Estimated by a model fitted to DFT

When the PtSe2 (0001)/cubic C (110) interface is calculated with ML-estimated r²SCAN+rVV10 (remark: this method failed a lab check: work of separation), the work of interfacial separation is 0.63 J/m2.